Surrogate-model predictions

Calculations on a beryllium–zirconium defect pair (Be_{Hf}–Zr_{Hf}) in m-hafnium oxide with estimated HSE06 hybrid DFT (remark: shallow levels aren't counted) yield a (+2/+1) defect level above the top of the valence band of 0.17 eV.